These calculated values have been blurred a little, so none is exact.

The approximate r²SCAN data give the grain boundary segregation free energy for Sn in Ta at 400 K as -0.5 eV.
Q: What is the approximate r2SCAN (Ansatz, on a learned potential's structure, mesh ang: 32) E_seg per defect for the C-decorated (11-23) grain boundary of Ru (interstitial site no. 2)? A: -1.15 eV.
The approximate r2SCAN with HSE06 band edges result for the p-type SBH of the Hf3Ti/Al2O3 interface (remark: a learned potential made the glass; doubtful) is 4.5 eV.
This section concerns the copper interstitial defect at the interface formed by Si0.5Ge0.5 on the (111) face of silicon (0.65×10¹⁴ per cm²) (remark: another sort of site lies lower; the alloy is an ordered stand-in), whose segregation energy relative to bulk silicon in approximate r²SCAN is about -0.03 eV.
For Sr on Hf's site next to Zr on Hf's site in HfO2 (Pca21) (remark: the host may rearrange around Sr_Hf–Zr_Hf(+2); the host may rearrange around Sr_Hf(+2)), the approximate r²SCAN E_bind (> 0 is attractive) for (Sr_Hf–Zr_Hf)⁺² formed from Sr_Hf⁺² + Zr_Hf⁰ is 0.2 eV.
Within approximate HSE06, the E_bind (> 0 is attractive) for neutral defects for the complex formed by C-site F and Si-site Ga in 4H-SiC (P63mc, hexagonal) comes to 4.46 eV.
With the approximate dielectric-dependent hybrid with spin–orbit coupling functional, the conduction band offset of Ba0.5Pb0.5TiO3 with respect to KNbO3 for KNbO3/Ba0.5Pb0.5TiO3 on KNbO3(001) (remark: this method failed a lab check: barrier for electrons) works out to 0.51 eV.
The short answer is that the approximate r²SCAN single-vacancy formation energy for vacancy-assisted diffusion of substitutional Cr on W sites in W (Im-3m, cubic, bcc) (remark: The final single points moved r2SCAN's barrier by +0.25 eV, so it depends on the k-points, or on which electronic state a run finds) is about 3.33 eV.
Within the approximate PBE0 approximation, the acceptor ionization energy (0/-1) for the complex formed by Hf-site Sc and a vacancy on the O sublattice in HfO2 (Pca21, orthorhombic) takes the value about 4.70 eV.
We consider the complex formed by C-site Cl and H in an interstitial position in 4H-SiC, for which the approximate r²SCAN (+1/0) donor level above the valence band is 2.08 eV.
For a system consisting of Ti on Si's site next to a vacancy of C in 4H-SiC (P63mc), the approximate HSE06 E_bind (> 0 is attractive) for neutral defects is about 1.76 eV.
For the valence band offset of Mo0.5W0.5Te2 with respect to PbI2 of PbI2 on Mo0.5W0.5Te2 (remark: this method failed a lab check: barrier for holes), approximate r2SCAN+rVV10 with HSE06 band edges yields 1.2 eV.
For reference, the approximate r²SCAN dopant energy at the interface relative to that in bulk Al0.5Ga0.5As for substitutional Te on the As site at the Al0.5Ga0.5As/GaAs(001) interface (1.56×10¹⁴ per cm²) is about 0.01 eV.
